Approximate values from a learned model

SrMg₂As₂ (space group P3̄m1, trigonal) by ML-r2SCAN+rVV10 and r2SCAN -> electron Fröhlich parameter α_e 0.86